# Output of a DFT surrogate for known or invented materials (not simulated directly)

ML-r2SCAN with HSE06's shift run on non-crystalline B32.6Si3.9Zr2.3O61.2 (remark: a learned potential made the glass; this method failed a lab check) finished: estimated optical band gap (Tauc) = 6.5 eV
ML-r2SCAN with HSE06's shift run on amorphous Nb49Co38Ti13 oxide (remark: a learned potential made the glass; this method failed a lab check) finished: estimated optical band gap (Tauc) = 4.0 eV
ML-r2SCAN with HSE06's shift run on amorphous Si53Zr29B18 oxynitride with 50% N (remark: a learned potential made the glass; this method failed a lab check) finished: estimated optical band gap (Tauc) = 3.7 eV
ML-r2SCAN with HSE06's shift run on non-crystalline GeTe (atomic ratio Ge:Te = 51:49) (remark: a learned potential made the glass; this method failed a lab check) finished: estimated optical band gap (Tauc) = 0.3 eV